| Crystal | Functional | Remark | Interface separation energy [J/m²] |
|---|---|---|---|
| orthorhombic CaCl2(100) on a tetragonal ZrS(001) substrate | ML-r2SCAN+rVV10 | this method failed a lab check | 0.4 |
| γ′-Cu3Al(021) on an orthorhombic Ba2ZnBi2(011) substrate | ML-r2SCAN+rVV10 | this method failed a lab check | 1.3 |
| P42/nmc HgI2(001) on P42/nmc ZrO2(001) | ML-r2SCAN+rVV10 | this method failed a lab check | 0.3 |
| hexagonal Ti2AlC(0001) on a rhombohedral YOF(0001) substrate | ML-r2SCAN+rVV10 | this method failed a lab check | 1.0 |